ML-r2SCAN predicts that a Lu3V/a-HfO2 stack (remark: a learned potential made the glass) has an unrelaxed work of separation of 4.1 J/m^2.
ML-r2SCAN+rVV10 gives AgKTe3U (Cmcm) a predicted bandgap of 0.4 eV.
ML-r2SCAN predicts that the (010) face of InTaO4 (indium tantalate) (P2/c) (from the bulk band edges) has an IP of 7.3 eV.
ML-r2SCAN gives ClINa2O8 (I41/a) (remark: without LO-TO splitting) a highest-frequency Γ mode without LO–TO splitting of 1049 cm^-1.
ML-r2SCAN+rVV10 gives melt-quenched amorphous Sn14In10.8Si8.6Mg2.5O64 (remark: a learned potential made the glass) a Young modulus of 104 GPa.
ML-r2SCAN+rVV10 predicts that amorphous In29Te54As17 (remark: a learned potential made the glass) has a density (d) of 5.6 g cm⁻³.
ML-r2SCAN gives Sb3Se6Y (Pm) an optical dielectric constant of 12.
ML-r2SCAN+rVV10 predicts that the (10-14) surface of Rb4NiF6 (R-3c) has an IP of 4.5 eV.